Properties predicted by machine learning for known or invented materials.

amorphous B0.5Zr0.5O1.07N0.46 on 4H-SiC
functional: ML-r2SCAN with hybrid band edges
remark: a learned potential made the glass; this method failed a lab check
electron barrier: 0.52 eV

palladium (001) in contact with wurtzite-type aluminum nitride (11−20)
functional: ML-r2SCAN+rVV10 with HSE06 band edges
electron barrier: 3.46 eV

Cu1 Ni1 Rh1 Ta1(001) surface (space group No. 119)
functional: ML-RPBE
adsorption energy of H by RPBE: -0.43 eV

Cu1 F6 K1 (space group No. 12)
functional: ML-r2SCAN
mean electron mass: 3.5 electron masses

La2 Pt2 Zn1 (space group No. 65)
functional: ML-r2SCAN
bulk modulus: 84 GPa

O8 Pb1 Sn3 (space group No. 71), paired Pb-on-Sn and Sn-on-Pb antisites, charge: 0
functional: ML-r2SCAN
energy to exchange two nearby atoms: 0.05 eV

C5H6O2N2 (space group No. 72)
functional: ML-r2SCAN+rVV10
bulk modulus: 17.4 GPa

Si0.5La0.23B0.2Zr0.07Ox glass
functional: ML-r2SCAN
remark: a learned potential made the glass
static dielectric constant: 9.0

B24 La6 Sb29 (space group No. 164)
functional: ML-r2SCAN
energy of formation: -0.21 eV per atom

SiBZnOx glass (Si:B:Zn = 77:14:9)
functional: ML-r2SCAN with HSE06's shift
remark: a learned potential made the glass; this method failed a lab check
estimated Tauc gap: 6.34 eV

Sn4P3 (space group R-3m), (0001) surface
functional: ML-RPBE
adsorption energy of H by RPBE: 0.28 eV

Mg0.56Ta0.4Si0.04Ox glass
functional: ML-r2SCAN
remark: a learned potential made the glass
formation energy: -2.95 eV/atom